# A fitted model's guesses for possibly hypothetical materials

We ran ML-r²SCAN with HSE06's shift on amorphous Al68N24Mg8 oxynitride with 48% N (remark: a learned potential made the glass; this method failed a lab check) and found that its estimated Tauc gap is 4.05 eV.
We ran ML-r2SCAN on Sc$_{3}$ZnC (scandium zinc carbide) (Pm$\bar{3}$m) and found that its plasma frequency is 2.52 eV.
We ran ML-r²SCAN with HSE06 band edges on TiPt$_{8}$ deposited on 4H-SiC(0001) (remark: this method failed a lab check) and found that its electron barrier is 1.96 eV.
When the hexagonal Mg(0001)/hexagonal FeSn(0001) interface is calculated with ML-r²SCAN+rVV10 (remark: this method failed a lab check), the work of separation is 2.16 J/m².